# Learned estimates of DFT results

AlSn11Pt4 [P-42m], (101) slab; ML-RPBE; adsorption energy of H by RPBE 0.01 eV
TiSrO3 [I4/mcm], (001) slab, from the bulk band edges; ML-DFT-HSE06; ionization energy 5.84 eV
ZnCa7Ba24O32 [R3m]; ML-PBE0; estimated band gap 4.40 eV
Pu8TmNi3 [R-3m]; ML-DFT-r2SCAN; formation energy -0.15 eV per atom
FeRh4Al3 [P4/mmm]; ML-DFT-r2SCAN; plasma frequency 3.64 eV
TaAlLi4O6 [C2]; ML-DFT-r2SCAN; electron effective mass 1.92 electron masses
TaZr3N4 [P4/mmm]; ML-DFT-r2SCAN; formation energy -1.70 eV per atom
BiZnBa2P [P2_1/m], Zn hopping between interstitial positions, ion charge: 3, path: the easiest; ML-r2SCAN on a learned potential's paths; migration barrier 0.53 eV
BeHg4Se5 [I-4], substitutional Al on the Be site; ML-DFT-HSE06 (remark: further charges may be stable); transition level above valence band (+1/0) 0.64 eV
Sn6NiLa2 [Fm-3m]; ML-DFT-r2SCAN; formation energy -0.51 eV per atom
amorphous La90Si10 oxynitride with 20% N; ML-r2SCAN with HSE06's shift (remark: a learned potential made the glass; this method failed a lab check); estimated Tauc gap 3.27 eV
Ru4Ti3Sb2 [P6_3mc]; ML-DFT-r2SCAN (remark: without LO-TO splitting); highest zone-center phonon 281 cm⁻¹
BaGeP2 [I-42d], (110) surface, from the bulk band edges; ML-DFT-r2SCAN; ionization energy 3.73 eV
Pt12Pd3Ni3CoZr6 [Pm]; ML-DFT-r2SCAN; plasma frequency 2.60 eV
La5Rh4Ga [P4/mmm]; ML-DFT-r2SCAN; plasma frequency 3.41 eV
Cs2SeBr6 [Fm-3m]; ML-r2SCAN+rVV10; electron effective mass 0.42 electron masses